# Neural-network predictions for possibly hypothetical materials (not simulated directly)

When TiPO4 in Cmcm is calculated with ML-r2SCAN meta-GGA, the effective hole mass is 16 m_0. When a bilayer of CuTe2Br is calculated with ML-r2SCAN+rVV10 (remark: this method failed a lab check), the ideal work of separation is 0.31 J m-2.